Estimates for ideal, clean interfaces

When OsAl2(101) covered by ScB2(11-20) is calculated with ML-r2SCAN+rVV10 (remark: this method failed a lab check: work of separation), the work of separation is 3.6 J m-2. We ran ML-r2SCAN+rVV10 on Ag2GeS3(100) covered by body-centered cubic W(100) (remark: this method failed a lab check: work of separation) and found that its work of separation is 2.6 J m-2. We ran ML-r2SCAN+rVV10 on ScGe(001) covered by MnIr(112) and found that its work of separation is 3.5 J m-2. When tetragonal YSi2(101) covered by PdGe(011) is calculated with ML-r2SCAN+rVV10, the work of separation is 1.9 J m-2. When BaZnOS(011) covered by HfSiS(001) is calculated with ML-r2SCAN+rVV10 (remark: this method failed a lab check: work of separation), the work of separation is 0.4 J m-2. We ran ML-r2SCAN+rVV10 on ScB2(0001) covered by TiGa3(101) and found that its work of separation is 4.2 J m-2. We ran ML-r2SCAN+rVV10 on W(110) on HfSi2(111) (C49 structure) (remark: this method has passed no lab check, and failed one on pairs that react) and found that its work of separation is 4.4 J m-2. When ZnSnP2(100) covered by ZnAl2Se4(100) is calculated with ML-r2SCAN+rVV10, the work of separation is 0.9 J m-2.